Task: estimate the ML-r2SCAN+rVV10 result for a-Ge55Se27W18 (remark: a learned potential made the glass).
Answer: mean coordination 5.0

Q: What does ML-DFT-r2SCAN give for amorphous B61Fe39 (remark: a learned potential made the glass)?
A: The mean coordination is 10.4.

Q: What does ML-r2SCAN+rVV10 give for a-W84H16 (ρ = 2.646 g/cm³) (remark: a learned potential made the glass; the potential biases the coordination)?
A: The mean coordination is 8.3.

Task: estimate the ML-r2SCAN+rVV10 result for amorphous Ti67Fe29Si4 at 1.976 g/cm³ (remark: a learned potential made the glass; the potential biases the coordination).
Answer: mean coordination 10.3

Q: What does ML-r2SCAN+rVV10 give for amorphous Sb47Te30Se23 (remark: a learned potential made the glass)?
A: The mean coordination is 2.7.

Task: estimate the ML-r2SCAN+rVV10 result for a-B0.47C0.38H0.15 (ρ = 2.522 g/cm³) (remark: a learned potential made the glass; the potential biases the coordination).
Answer: mean coordination 4.5

Task: estimate the ML-r2SCAN+rVV10 result for amorphous Pd14Ge26P17Te43 (remark: a learned potential made the glass).
Answer: mean coordination 3.5

Task: estimate the ML-r2SCAN+rVV10 result for a-Co55H36C9 (ρ = 1.875 g/cm³) (remark: a learned potential made the glass; the potential biases the coordination).
Answer: mean coordination 8.0